Estimates, from a fitted model

# ML-estimated Debye temperature θ_D [kelvin]
SeSi2Pd 302
Ho2Zr2O7 (holmium zirconium oxide) 516
LaIn4Ge2Rh 228
LaAu5 intermetallic 165
Zr(SI4)2 112
HoGe2Pt2 195
Co2EuN2 353
Mn2Co2C (manganese cobalt carbide) 452
TaSO4 320
Cr3CN 691
CuRh2Se3.8Te0.2 194
Hf3Pt7 intermetallic 271
La5Te4 (space group I4/m) 179
Nb3Ni 360
YInIr intermetallic 223
Ni0.2Au0.8 intermetallic 190
Ba3Na3Co2RhO9 313
HfOs4P12 (hafnium osmium phosphide) 489
Mn2.66Rh4.8Co0.2B2 363
NaYCo 194
CaRu2Mn2 intermetallic 295
monoclinic Rb2YGaGe4O12 (space group C2/c) 387
KCuPTe3 154
rhombohedral Sr3ZnPtO5.94S0.06 (space group R-3c) 388
Nb0.93Re0.07 intermetallic 278
Nb4Cu0.14Ag0.06SiSb2 336
ZrGe3 407
TaTlTe4 (tantalum thallium telluride) 136
SrIrSi3 (strontium iridium silicide) 338
ZrTaFeAsSe 289
Fe2.92Ge0.9792Si0.0408Te2 212
Mo5As1.9Pd1.1 345